Estimates for ideal, clean interfaces

1. Ni (111) deposited on TaB (001): ML-r²SCAN+rVV10 work of separation 4.54 J/m²
2. Fd-3m LuRh2(111) on P-421m BaTe3(101): ML-r²SCAN+rVV10 (remark: this method failed a lab check: work of separation) work of separation 2.38 J/m²